Neural-network predictions for known or invented materials (not first-principles results)

ML-r2SCAN+rVV10 gives a dilute Ru solute in Bi (C2/m) a heat of solution from its element of 1.9 eV.
an ML model of a dielectric-dependent hybrid + SOC predicts that the β-(AlₓGa₁₋ₓ)₂O₃ (x = 0.125)/β-Al₁.₂₅In₀.₂₅Ga₀.₅O₃ heterojunction grown on β-Al₀.₅Ga₁.₅O₃(001) (remark: this method failed a lab check) has an electron barrier from the first layer into the second of 0.4 eV.
ML-r2SCAN meta-GGA predicts that Gd₆Al₃V₆In₁₀Ga₅ (P-1, #2) has a plasma frequency of 1.7 eV.
ML-r2SCAN meta-GGA gives the (011) surface of MgFeTiO4 (Imma) an ionization potential of 3.0 eV.